A fitted model's guesses for possibly hypothetical materials (not first-principles results)

## Pm-3m YPd3(111) on Pm-3m RbCaF3(110), fit 2
ML-r2SCAN+rVV10 with HSE06 band edges results
remark: this method failed a lab check
n-type barrier height: 2.24 eV

## Fm-3m Rh(100) on F-43m CdSe(100)
ML-r2SCAN+rVV10 with HSE06 band edges results
remark: this method failed a lab check
n-type barrier height: 0.60 eV

## film of orthorhombic PtSi(011) on tetragonal SnO2(100)
ML-r2SCAN+rVV10 with HSE06 band edges results
remark: this method failed a lab check
n-type barrier height: -0.35 eV

## film of FeB-type ZrGe(110) on cubic LaAlO3(110)
ML-r2SCAN+rVV10 with HSE06 band edges results
remark: this method failed a lab check
n-type barrier height: 0.80 eV